Surrogate-model predictions

compound & functional & remark & result \\
\hline
F-43m InP(100) on Pm-3m ScF3(100) & ML-r2SCAN+rVV10 & - & work per unit area to separate the interface into two free surfaces 0.96 J/m2 \\
Au(100)/NbAs(101) junction & ML-r2SCAN+rVV10 & - & work per unit area to separate the interface into two free surfaces 2.46 J/m2 \\
BAs(111)B/InGaO$_{3}$(0001) junction & ML-r2SCAN+rVV10 & - & work per unit area to separate the interface into two free surfaces 3.14 J/m2 \\
Fd-3m LuIr2(100) on F-43m AlP(110) & ML-r2SCAN+rVV10 & this method failed a lab check: work of separation & work per unit area to separate the interface into two free surfaces 2.54 J/m2 \\
I41/amd BaCu2O2(001) on Pnma SrHfO3(010) & ML-r2SCAN+rVV10 & - & work per unit area to separate the interface into two free surfaces 2.48 J/m2 \\
Rh(111)/CuBr(110) junction & ML-r2SCAN+rVV10 & this method failed a lab check: work of separation & work per unit area to separate the interface into two free surfaces 1.35 J/m2 \\
Mo(110) bonded to scheelite-type SrMoO$_{4}$(112) & ML-r2SCAN+rVV10 & this method failed a lab check: a work of adhesion's change between two substrates & reversible work per unit area to separate the interface into two free surfaces 1.32 J/m2 \\
Sc(0001) bonded to Mo-ended rhombohedral MoB2-type MoB$_{2}$(0001) & ML-r2SCAN+rVV10 & this method has passed no lab check, and failed one on pairs that react & reversible work per unit area to separate the interface into two free surfaces 3.68 J/m2 \\
Im-3m Na(100) on R-3c Ga2O3(0001) & ML-r2SCAN+rVV10 & this method failed a lab check: work of separation & work per unit area to separate the interface into two free surfaces 1.55 J/m2 \\
Ba$_{2}$PCl(0001)/cubic ZrO$_{2}$(111) junction & ML-r2SCAN+rVV10 & - & work per unit area to separate the interface into two free surfaces 0.43 J/m2 \\
LaBi(100)/MgTe$_{2}$(100) junction & ML-r2SCAN+rVV10 & this method failed a lab check: work of separation & work per unit area to separate the interface into two free surfaces 0.62 J/m2 \\
Zr$_{2}$Si(001)/BaHfN$_{2}$(001) junction & ML-r2SCAN+rVV10 & this method failed a lab check: work of separation & work per unit area to separate the interface into two free surfaces 0.94 J/m2 \\
MnGa(001)/Lu(10-10) junction & ML-r2SCAN+rVV10 & - & work per unit area to separate the interface into two free surfaces 3.34 J/m2 \\
BiTi$_{8}$O$_{7}$(010)/Sb(0001) junction & ML-r2SCAN+rVV10 & - & work per unit area to separate the interface into two free surfaces 0.65 J/m2 \\
Rh(111)/ZnCl$_{2}$(110) junction & ML-r2SCAN+rVV10 & this method failed a lab check: work of separation & work per unit area to separate the interface into two free surfaces 0.86 J/m2 \\
Cu(001) bonded to orthorhombic perovskite-type NaTaO$_{3}$(001) & ML-r2SCAN+rVV10 & this method failed a lab check: a work of adhesion's change between two substrates & reversible work per unit area to separate the interface into two free surfaces 0.89 J/m2 \\
Ti$_{2}$N(210)/AlF$_{3}$(10-14) junction & ML-r2SCAN+rVV10 & this method failed a lab check: work of separation & work per unit area to separate the interface into two free surfaces 1.38 J/m2 \\
Mo$_{3}$Ge(111)/Zr$_{3}$AlN(010) junction & ML-r2SCAN+rVV10 & - & work per unit area to separate the interface into two free surfaces 4.11 J/m2 \\
P4/mbm V3B2(201) on Fm-3m ZrN(100) & ML-r2SCAN+rVV10 & - & work per unit area to separate the interface into two free surfaces 2.99 J/m2 \\
Fm-3m Au(111) on Pm-3m FeNi3(111) & ML-r2SCAN+rVV10 & - & work per unit area to separate the interface into two free surfaces 3.12 J/m2 \\
ThOSe(001)/NdB$_{3}$O$_{6}$(10-1) junction & ML-r2SCAN+rVV10 & - & work per unit area to separate the interface into two free surfaces 0.39 J/m2 \\
Pm-3m TiIr3(110) on P21/m PbTi3O7(100) & ML-r2SCAN+rVV10 & this method failed a lab check: work of separation & work per unit area to separate the interface into two free surfaces 1.95 J/m2 \\
LuRh$_{2}$(110)/Lu$_{2}$Si$_{2}$O$_{7}$(110) junction & ML-r2SCAN+rVV10 & this method failed a lab check: work of separation & work per unit area to separate the interface into two free surfaces 1.42 J/m2 \\
InGaO$_{3}$(10-12)/MgSe$_{2}$(100) junction & ML-r2SCAN+rVV10 & - & work per unit area to separate the interface into two free surfaces 1.15 J/m2 \\